Note: every value here is a machine-learned estimate of the named method's result; none was calculated or measured. Some random noise has been added.

Here the impurity-modified work of separation for Sr(111) on V2C(111) (ζ-Fe2N structure) with 5.2e14 Mg atoms per square centimetre between them (remark: this method has passed no lab check, and failed one on pairs that react) is given by ML-predicted r2SCAN+rVV10 as 1.6 J/m2.
The entry for the In(101)/MgB2(10-11) (aluminium diboride structure) junction incorporating F at 1.14 monolayer coverage (remark: not checked against measurements) records the ML-predicted r2SCAN film-substrate work of separation (including relaxation, with the impurity remaining on the surface where it is more stable) as 0.0 J/m2.
Modelling the nearest-neighbour configuration of Ni occupying one Ge site and a single Au atom replacing Ge in Ge (remark: all defects neutral) with ML-predicted HSE06, one finds that the binding energy is about 0.33 eV.
Next is Mo at an interstitial site paired with the Ca_Ti substitutional defect at nearest-neighbour distance in rutile TiO2, where ML-predicted HSE06 puts the neutral binding energy (referenced to the two isolated neutral defects, positive if pairing is favoured) at 4.44 eV.
For the impurity-modified work of separation of an interface holding Mn at a coverage of 0.44 ML between Ir(001) and TiO2-ended cubic perovskite-type BaTiO3(001) (remark: this method failed a lab check: a work of adhesion's change between two substrates), ML-predicted r2SCAN+rVV10 yields 3.20 J/m2.
Density functional theory with ML-predicted r2SCAN puts the segregation energy (dopant energy at the best interface site minus that inside the semiconductor) for one B atom in place of a host Si atom located at the Si(001)/Li boundary (remark: an idealized interface) at about -0.8 eV.
For the binding energy (drop in energy from two distant neutral defects to one neutral pair) of a pair of adjacent defects in SiGe comprising substitutional Re on the Ge site and an empty Si lattice site, ML-predicted HSE06 yields 2.0 eV.
The table lists the ML-predicted r2SCAN interfacial dopant segregation energy for Sb on a host lattice site where VGe2 meets Si(110) (remark: an idealized interface) as -1.01 eV.
If ML-predicted r2SCAN is used for In(101) bonded to rock salt-type SrO(001) with Ti at a dose of 8.4e14 cm^-2 in between (remark: not checked against measurements), the resulting separation energy per unit area (after relaxation, impurity kept on the side that minimizes the energy) is 1.38 J/m².
Estimated relaxed work of adhesion for an interface holding Cl at a coverage of 1/3 ML between Nb(110) and rock salt-type NaCl(110) (remark: not checked against measurements) (ML-predicted r2SCAN): 0.2 J/m².
With exchange and correlation described by ML-predicted HSE06, the binding energy of the added interstitial for the complex formed when a single Cl interstitial joins a vacant site bordered by two N in substitutional positions in germanium (remark: all defects neutral) is 3.7 eV.
The table lists the ML-predicted r2SCAN relaxed separation work (lower of the values for leaving the impurity on the film or on the substrate) for the interface between Na(110) and Sn-ended Zr2SnC(0001) (211 MAX structure) containing an amount of Al equivalent to 1.50 ML (remark: not checked against measurements) as 0.9 J/m2.
For a complex of one Al atom in place of a host Cd atom and one Ge atom in place of a host Cd atom at nearest-neighbour separation in CdTe (F-43m), ML-predicted HSE06 gives the pair binding energy (neutral charge states, negative if unbound) as about 0.75 eV.
Property: relaxed separation work (lower of the values for leaving the impurity on the film or on the substrate); system: an interface holding 6.3e14 atoms/cm² of Mn between Au(001) and rock salt-type MgO(001) (remark: not checked against measurements); ML-predicted r2SCAN value: 1.04 J/m2.
When N substituting for Si as a nearest neighbour of the In-on-Si substitution in SiGe is treated with ML-predicted HSE06, the pair binding strength (energy by which the neutral pair lies below its separate neutral constituents) is 1.5 eV.
